Approximate values from a learned model for materials that may not exist

[ML-r2SCAN] AlZn4InAg2Se8 [P-4, No. 81]: sub-bandgap reflectance = 0.198
[ML-HSE06] Cs2K5Mg3Al3O11 [P2_1, No. 4]: sub-bandgap reflectance = 0.0587
[ML-r2SCAN] Ga3W2Se7 [P-6]: sub-bandgap reflectance = 0.242
[ML-HSE06] IrPSe [Pca2_1, No. 29]: sub-bandgap reflectance = 0.320
[ML-r2SCAN+U and HSE06] CsCuO2 [I4_1/amd, No. 141]: sub-bandgap reflectance = 0.088
[ML-r2SCAN] Sr3LuRhO6 [R-3c]: sub-bandgap reflectance = 0.128
[ML-r2SCAN] PbTiO4 [Cmce, No. 64]: sub-bandgap reflectance = 0.185
[ML-HSE06] Pb3Ga3Ge2SbO14 [P321, No. 150]: sub-bandgap reflectance = 0.106
[ML-r2SCAN] HfMo2O8 [P213]: sub-bandgap reflectance = 0.093
[ML-r2SCAN+U and HSE06] Cs3MnSn2F9 [Pm-3m, No. 221]: sub-bandgap reflectance = 0.0633
[ML-r2SCAN+U and HSE06] melilite-type Ba2CoGe2O7: sub-bandgap reflectance = 0.073
[ML-r2SCAN+rVV10 and HSE06] MnScAlSe4 [I-4, No. 82]: sub-bandgap reflectance = 0.157
[ML-HSE06] Mg2ZnSePo2 [P2, No. 3]: sub-bandgap reflectance = 0.189
[ML-HSE06] CaSc2HfO6 [R3, No. 146]: sub-bandgap reflectance = 0.105
[ML-r2SCAN] BaSiGeO5 [P2_1/c, No. 14]: sub-bandgap reflectance = 0.0677
[ML-HSE06] Fr2CsScF6 [Fm-3m, No. 225]: sub-bandgap reflectance = 0.0381